Cs2NdTbTe4 (Pmma, No. 51), one terbium and one cesium atom with their lattice sites swapped, charge: 0; ML-DFT (r2SCAN); close anti-site pair energy 2.63 eV
Mg3HgS4 (I-42m), Hg and Mg on each other's sites, charge: 0; ML-DFT (r2SCAN); close anti-site pair energy 0.05 eV